{"compound": "BeSnH10C4N4", "space_group": "#2", "method": "ML-r2SCAN+rVV10", "formation enthalpy [eV atom⁻¹]": -0.16}
{"compound": "Er2SiO4Se", "space_group": "Pbcm", "method": "ML-r2SCAN+U", "incompressibility [GPa]": 131}
{"compound": "amorphous SiO2-WO3-SrO (molar ratio 64:33:3)", "method": "ML-r2SCAN meta-GGA", "remark": "a learned potential made the glass", "static dielectric constant": 5.80}
{"compound": "Zr3ZnO", "space_group": "#63", "method": "ML-r2SCAN meta-GGA", "ρ(300 K) [uOhm cm]": 54}
{"compound": "double-layer CoTe2", "method": "ML-r2SCAN+rVV10", "remark": "this method failed a lab check", "energy per unit area required to separate the layers [J m⁻²]": 0.786}
{"compound": "TlErS2(0001) (R-3m)/Ag2O(110) (Pn-3m) interface", "method": "ML-r2SCAN+rVV10", "remark": "this method failed a lab check", "work per unit area to separate the interface into two free surfaces [J m⁻²]": 0.83}
{"compound": "ScZn12/AlGaN2(000-1) stack", "method": "ML-r2SCAN with HSE06 band edges", "remark": "this method failed a lab check", "n-type barrier height [eV]": 2.15}
{"compound": "B0.6Si0.4O1.03N0.44 on 4H-SiC", "method": "ML-r2SCAN with hybrid band edges", "remark": "a learned potential made the glass; this method failed a lab check", "barrier height for electrons going from 4H-SiC to B0.6Si0.4O1.03N0.44 [eV]": 3.32}